Surrogate-model predictions

Compound	Method	Interface separation energy [J m-2]
calcium sulfate (100) grown on CuNbO3(110)	ML-estimated r2SCAN+rVV10	0.91
P63mc GaN(10-10) on Pm-3m K3OI(100)	ML-estimated r2SCAN+rVV10	1.67